# Properties predicted by machine learning (not first-principles results)

Within ML-r²SCAN, Al12Mo82N6 glass (remark: a learned potential made the glass) is found to have an energy of formation of 0.15 eV/atom. Hf0.51Al0.35Ti0.14O1.825 glass was studied in ML-r2SCAN+rVV10 (remark: a learned potential made the glass), where its energy of formation equals -3.51 eV/atom. glassy B15Co67Fe18 was studied in ML-r²SCAN (remark: a learned potential made the glass), where its energy of formation equals 0.04 eV/atom. H33Hf67 glass (mass density 2.482 g cm⁻³) was studied in ML-r2SCAN+rVV10 (remark: a learned potential made the glass), where its energy of formation equals -0.15 eV/atom. As29Ge6S12Se53 glass was studied in ML-r2SCAN+rVV10 (remark: a learned potential made the glass), where its energy of formation equals -0.06 eV/atom. Bi0.61W0.39O2.085 glass was studied in ML-r2SCAN+rVV10 (remark: a learned potential made the glass), where its energy of formation equals -1.84 eV/atom. Within ML-r2SCAN+rVV10, amorphous Al59Mg22Zr12Nb7 oxide (remark: a learned potential made the glass) is found to have an energy of formation of -3.19 eV/atom. Within ML-r2SCAN+rVV10, amorphous O28H72 at 1.947 g/cm³ (remark: a learned potential made the glass) is found to have an energy of formation of -0.93 eV/atom.